Within ML-HSE06+SOC, the GaAs/ZnS1−xTex (x = 0.4375) heterojunction on GaAs(110) (remark: this method failed a lab check) is found to have a valence band lineup (GaAs measured from ZnS0.5625Te0.4375) of 0.54 eV.